A fitted model's guesses:

AuSi3/HfO2 interface by ML-r²SCAN (remark: a learned potential made the glass; this method failed a lab check) => effective work function 3.76 eV
MgN5Ti4 [Immm] by ML-r²SCAN, quasi-harmonic to first order => mean linear thermal expansion at 300 K by r2SCAN 7.9 10⁻⁶/K
amorphous B0.59Si0.41ON0.47 by ML-r²SCAN+rVV10 (remark: a learned potential made the glass) => formation energy -2.08 eV/atom
PtSc2 [Pnma], (0 1 0) face by ML-r²SCAN+rVV10 => surface energy 1.65 J/m²
Ta3Ni on amorphous HfO2 with 4.5 O/nm² between them by ML-r²SCAN (remark: a learned potential made the glass; this method failed a lab check) => effective work function 3.98 eV
Ba25O32Ra7 [R-3m], temperature: 300 by ML-r²SCAN => mean lattice thermal conductivity with one isotope of each element at 300 K by the Boltzmann equation in r2SCAN 1.23 W/(m K)
As4Tl5 [I4/m], (1 1 0) face by ML-RPBE => adsorption energy of CO by RPBE -0.08 eV
NNi6Zn2 [P4/mmm], (2 1 1) face by an ML model of the study of adsorption in HSE06+D4 (starting from r²SCAN's structures) => adsorption energy of CH3 by HSE06+D4 0.11 eV
amorphous Zn45W29Si23Ta3 oxide by ML-r²SCAN (remark: a learned potential made the glass) => static dielectric constant 9.4
amorphous Te46Ge44S10 by ML-r²SCAN with HSE06's shift (remark: a learned potential made the glass; this method failed a lab check) => estimated Tauc gap 0.44 eV
O3Pd7Si2Sr6 [P4] by ML-r²SCAN => plasma frequency 2.12 eV
Ni3Zr/HfO2 interface, with 7 O/nm² at the interface by ML-r²SCAN (remark: a learned potential made the glass) => unrelaxed work of separation 3.51 J/m²
NiTi2Zn [I4/mmm] by ML-r²SCAN => energy of formation -0.25 eV per atom
wolframite-type zinc tungstate, (1 1 1) face by ML-r²SCAN+rVV10 => ionization potential 7.77 eV
Br2C3ScZr3 [P2_1/m], (1 0 -3) face by ML-r²SCAN => surface energy 0.37 J/m²
InMnO8P2 [C2/m] by ML-r²SCAN+U => energy of formation -2.32 eV per atom
AsKPd [P-1] by ML-HSE => estimated band gap 0.00 eV
C30Fe3Mo2 [Pbam] by ML-r²SCAN => energy of formation 0.25 eV per atom
Ba3Fe2O9Y [P3m1] by ML-r²SCAN+U and HSE06 => electronic permittivity 5.61
Al2Au8Mg [P-1] by ML-r²SCAN => plasma frequency 6.00 eV
brownmillerite-type dicalcium aluminate by ML-r²SCAN+rVV10 => mean electron mass 0.51 electron masses
Ir2LaSi2 [I4/mmm], (1 1 2) face by ML-r²SCAN => work function 3.98 eV
PtCu/ZrO2 interface by ML-r²SCAN (remark: a learned potential made the glass) => unrelaxed work of separation 1.57 J/m²
ordered Sr0.75Ca0.25O [Fm-3], (2 0 1) face, from the bulk band edges by ML-HSE => ionization potential 4.45 eV